Neural-network predictions (not first-principles results).

formula, space group, case, theory, result
orthorhombic Ni2Sb (100) surface, Pmmm, -, ML-RPBE, adsorption energy of H by RPBE -0.24 eV
tetragonal TaNi4Be (001) surface, P4/nmm, -, an ML model of the study of adsorption in HSE06 (starting from r2SCAN's structures), adsorption energy of OH by HSE06 -0.85 eV
rhombohedral S8Te3 (01-111) surface, R-3m, -, ML-RPBE, adsorption energy of H by RPBE 0.20 eV
orthorhombic Hf5Ge2As2 (100) surface, Cmce, -, "ML-BEEF-vdW, on RPBE's structures", adsorption energy of H by BEEF-vdW -0.72 eV
monoclinic Hf2W2C3 (100) surface, C2/m, -, ML-r2SCAN, adsorption energy of S by r2SCAN -3.26 eV
Au3Sb2, Ibam, (101) surface, ML-r2SCAN, adsorption energy of H by r2SCAN 0.13 eV
rhombohedral Bi2CdO4 (0001) surface, R-3m, -, an ML model of the study of adsorption in HSE06+D4 (starting from r2SCAN's structures), adsorption energy of F by HSE06+D4 1.52 eV
YGa2Si2, P-3m1, (01-11) surface, an ML model of the study of adsorption in HSE06+D4 (starting from r2SCAN's structures), adsorption energy of N by HSE06+D4 -0.39 eV
Li3MoO4, P-1, (104) surface, ML-r2SCAN, adsorption energy of CO by r2SCAN -0.48 eV
orthorhombic Nb3Sb2O12 (100) surface, Pbcn, -, ML-RPBE, adsorption energy of H by RPBE -0.68 eV
monoclinic KCr5S8 (201) surface, C2/m, -, an ML model of the study of adsorption in HSE06 (starting from r2SCAN+rVV10's structures), adsorption energy of O by HSE06 0.91 eV
tetragonal Sc2CrS4 (118) surface, I41/amd, -, an ML model of the study of adsorption in HSE06+D4 (starting from r2SCAN's structures), adsorption energy of H by HSE06+D4 0.13 eV
hexagonal ScZn2As (10-12) surface, P63/mmc, -, an ML model of the study of adsorption in HSE06 (starting from r2SCAN's structures), adsorption energy of H by HSE06 -0.51 eV
tetragonal NbRh4Sb (114) surface, I4/mmm, -, an ML model of the study of adsorption in HSE06 (starting from r2SCAN's structures), adsorption energy of H by HSE06 -0.88 eV
cubic ScNi4Ge (110) surface, F-43m, -, ML-RPBE, adsorption energy of N by RPBE -0.55 eV
triclinic Ba5NbV4Zn5Ga4 (10-2) surface, P1, -, ML-RPBE, adsorption energy of H by RPBE -0.60 eV
orthorhombic WRe (170) surface, Cmmm, -, ML-r2SCAN, adsorption energy of NH3 by r2SCAN -1.20 eV
Yb3TiZn11FeW6, R-3, (11-20) surface, ML-RPBE, adsorption energy of C by RPBE 1.86 eV
tetragonal Fe2Pd (001) surface, I4/mmm, -, "ML-BEEF-vdW, on RPBE's structures", adsorption energy of O by BEEF-vdW 0.07 eV
hexagonal V5Ge3C (10-12) surface, P63/mcm, -, an ML model of the study of adsorption in HSE06 (starting from r2SCAN's structures), adsorption energy of H2O by HSE06 -0.88 eV
hexagonal Sc2Cu3Si (10-12) surface, P63/mmc, -, ML-RPBE, adsorption energy of H by RPBE -0.62 eV
cubic Al6In2Fe4Cu3Pt (331) surface, Fm-3m, -, ML-r2SCAN, adsorption energy of OH by r2SCAN -1.23 eV
Ru5Pt, P-62m, (20-21) surface, an ML model of the study of adsorption in HSE06+D4 (starting from r2SCAN's structures), adsorption energy of OH by HSE06+D4 -0.76 eV
cubic AgScS2 (100) surface, Fd-3m, -, an ML model of the study of adsorption in HSE06 (starting from r2SCAN+rVV10's structures), adsorption energy of S by HSE06 0.54 eV